Neural-network predictions for known or invented materials (not calculations):

Al0.3125Ga0.6875As/GaAs0.8125P0.1875 on GaAs0.5P0.5(001) by ML-HSE06 + spin-orbit coupling (remark: this method failed a lab check) -> hole barrier from the first layer into the second -0.1 eV
Al<sub>x</sub>Ga<sub>1−x</sub>As (x = 0.25)/In<sub>x</sub>Al<sub>1−x</sub>As (x = 0.875) heterojunction, (001) orientation, at the in-plane lattice constant of GaAs by ML-HSE06 + spin-orbit coupling (remark: this method failed a lab check) -> hole barrier from the first layer into the second -0.4 eV
InP<sub>1−x</sub>Sb<sub>x</sub> (x = 0.375)/GaSb heterojunction, (110) orientation, at the in-plane lattice constant of In<sub>0.77</sub>Ga<sub>0.23</sub>P by ML-HSE06 + spin-orbit coupling (remark: this method failed a lab check) -> hole barrier from the first layer into the second -0.4 eV
InAs<sub>1−x</sub>P<sub>x</sub> (x = 0.9375)/Hg<sub>0.625</sub>Mg<sub>0.375</sub>Se<sub>0.75</sub>Te<sub>0.25</sub> heterojunction, (001) orientation, at the in-plane lattice constant of InP by ML-HSE06 + spin-orbit coupling (remark: this method failed a lab check) -> hole barrier from the first layer into the second -0.2 eV
Zn<sub>x</sub>Cd<sub>1−x</sub>Se (x = 0.5)/GaAs<sub>1−x</sub>Sb<sub>x</sub> (x = 0.125) heterojunction, (001) orientation, at the in-plane lattice constant of InP by ML-HSE06 + spin-orbit coupling (remark: this method failed a lab check) -> hole barrier from the first layer into the second -1.1 eV
CdTe/Al<sub>0.9375</sub>Ga<sub>0.0625</sub>As<sub>0.4375</sub>Sb<sub>0.5625</sub> heterojunction, (110) orientation, at the in-plane lattice constant of CdSe<sub>0.625</sub>Te<sub>0.375</sub> by ML-HSE06 + spin-orbit coupling (remark: this method failed a lab check) -> hole barrier from the first layer into the second -0.2 eV
Ge/In0.625Al0.375P on Si0.59Ge0.41(001) by ML-HSE06 + spin-orbit coupling (remark: this method failed a lab check) -> hole barrier from the first layer into the second 1.1 eV
In<sub>x</sub>Ga<sub>1−x</sub>P (x = 0.5)/MgS heterojunction, (110) orientation, at the in-plane lattice constant of GaAs by ML-HSE06 + spin-orbit coupling (remark: this method failed a lab check) -> hole barrier from the first layer into the second 2.1 eV
In<sub>x</sub>Ga<sub>1−x</sub>As (x = 0.3125)/Al<sub>x</sub>Ga<sub>1−x</sub>As (x = 0.75) heterojunction, (110) orientation, at the in-plane lattice constant of Ge by ML-HSE06 + spin-orbit coupling (remark: this method failed a lab check) -> hole barrier from the first layer into the second 0.6 eV
In<sub>x</sub>Ga<sub>1−x</sub>As (x = 0.125)/In<sub>0.1875</sub>Al<sub>0.25</sub>Ga<sub>0.5625</sub>As<sub>0.4375</sub>P<sub>0.5625</sub> heterojunction, (001) orientation, at the in-plane lattice constant of InP by ML-HSE06 + spin-orbit coupling (remark: this method failed a lab check) -> hole barrier from the first layer into the second 0.3 eV
AlAs<sub>1−x</sub>P<sub>x</sub> (x = 0.625)/In<sub>x</sub>Ga<sub>1−x</sub>P (x = 0.1875) heterojunction, (110) orientation, at the in-plane lattice constant of GaAs by ML-HSE06 + spin-orbit coupling (remark: this method failed a lab check) -> hole barrier from the first layer into the second -0.4 eV
In<sub>x</sub>Al<sub>1−x</sub>As (x = 0.0625)/Al<sub>x</sub>Ga<sub>1−x</sub>As (x = 0.75) heterojunction, (001) orientation, at the in-plane lattice constant of GaAs by ML-HSE06 + spin-orbit coupling (remark: this method failed a lab check) -> hole barrier from the first layer into the second -0.1 eV
MgS<sub>1−x</sub>Te<sub>x</sub> (x = 0.6875)/HgSe<sub>1−x</sub>S<sub>x</sub> (x = 0.3125) heterojunction, (110) orientation, at the in-plane lattice constant of InP by ML-HSE06 + spin-orbit coupling (remark: this method failed a lab check) -> hole barrier from the first layer into the second -0.3 eV
In<sub>x</sub>Ga<sub>1−x</sub>As (x = 0.9375)/AlAs<sub>1−x</sub>Sb<sub>x</sub> (x = 0.75) heterojunction, (001) orientation, at the in-plane lattice constant of GaAs by ML-HSE06 + spin-orbit coupling (remark: this method failed a lab check) -> hole barrier from the first layer into the second -0.2 eV
Al<sub>0.375</sub>Ga<sub>0.625</sub>As<sub>0.9375</sub>P<sub>0.0625</sub>/Al<sub>0.1875</sub>Ga<sub>0.8125</sub>As<sub>0.875</sub>P<sub>0.125</sub> heterojunction, (001) orientation, at the in-plane lattice constant of GaAs by ML-HSE06 + spin-orbit coupling (remark: this method failed a lab check) -> hole barrier from the first layer into the second -0.1 eV
In<sub>0.5</sub>Al<sub>0.1875</sub>Ga<sub>0.3125</sub>As/CdS<sub>1−x</sub>Se<sub>x</sub> (x = 0.25) heterojunction, (001) orientation, at the in-plane lattice constant of InP by ML-HSE06 + spin-orbit coupling (remark: this method failed a lab check) -> hole barrier from the first layer into the second 1.1 eV
In<sub>0.4375</sub>Ga<sub>0.5625</sub>As<sub>0.75</sub>P<sub>0.25</sub>/Al<sub>0.75</sub>Ga<sub>0.25</sub>As<sub>0.9375</sub>Sb<sub>0.0625</sub> heterojunction, (001) orientation, at the in-plane lattice constant of GaAs by ML-HSE06 + spin-orbit coupling (remark: this method failed a lab check) -> hole barrier from the first layer into the second 0.3 eV
In<sub>0.6875</sub>Al<sub>0.3125</sub>As<sub>0.75</sub>Sb<sub>0.25</sub>/Al<sub>0.75</sub>Ga<sub>0.25</sub>As<sub>0.5</sub>Sb<sub>0.5</sub> heterojunction, (001) orientation, at the in-plane lattice constant of GaSb by ML-HSE06 + spin-orbit coupling (remark: this method failed a lab check) -> hole barrier from the first layer into the second 0.0 eV
Al<sub>0.25</sub>Ga<sub>0.75</sub>As<sub>0.625</sub>Sb<sub>0.375</sub>/InAs<sub>1−x</sub>P<sub>x</sub> (x = 0.625) heterojunction, (001) orientation, at the in-plane lattice constant of In<sub>0.375</sub>Al<sub>0.625</sub>As by ML-HSE06 + spin-orbit coupling (remark: this method failed a lab check) -> hole barrier from the first layer into the second 0.4 eV
In<sub>x</sub>Al<sub>1−x</sub>P (x = 0.6875)/In<sub>x</sub>Ga<sub>1−x</sub>Sb (x = 0.1875) heterojunction, (001) orientation, at the in-plane lattice constant of InP by ML-HSE06 + spin-orbit coupling (remark: this method failed a lab check) -> hole barrier from the first layer into the second -1.4 eV
CdS<sub>1−x</sub>Se<sub>x</sub> (x = 0.6875)/AlAs<sub>1−x</sub>Sb<sub>x</sub> (x = 0.875) heterojunction, (110) orientation, at the in-plane lattice constant of InAs by ML-HSE06 + spin-orbit coupling (remark: this method failed a lab check) -> hole barrier from the first layer into the second -1.3 eV
InAs<sub>1−x</sub>P<sub>x</sub> (x = 0.1875)/GaAs<sub>1−x</sub>Sb<sub>x</sub> (x = 0.6875) heterojunction, (110) orientation, at the in-plane lattice constant of In<sub>0.3125</sub>Ga<sub>0.6875</sub>As by ML-HSE06 + spin-orbit coupling (remark: this method failed a lab check) -> hole barrier from the first layer into the second -0.5 eV
Hg<sub>0.125</sub>Zn<sub>0.4375</sub>Cd<sub>0.4375</sub>S<sub>0.4375</sub>Te<sub>0.5625</sub>/Zn<sub>0.5</sub>Cd<sub>0.5</sub>S<sub>0.125</sub>Se<sub>0.125</sub>Te<sub>0.75</sub> heterojunction, (001) orientation, at the in-plane lattice constant of InP by ML-HSE06 + spin-orbit coupling (remark: this method failed a lab check) -> hole barrier from the first layer into the second -0.2 eV
Si0.75Ge0.25/Si on GaAs(110) by ML-HSE06 + spin-orbit coupling (remark: this method failed a lab check) -> hole barrier from the first layer into the second 0.1 eV